These calculated values have been blurred a little, so none is exact

We ran approximate HSE06 on N on O's site next to a vacancy of O in HfZrO4 [Pc] (an ordered alloy) (remark: a level of N_O–v_O may be missing) and found that its binding energy (positive if they attract) (Fermi level at mid-gap) is 0.41 eV.

When Sr_{Hf}–N_{O} in HfO2 [#29] is calculated with approximate HSE06, the transition level above valence band (0/-1) is 1.97 eV.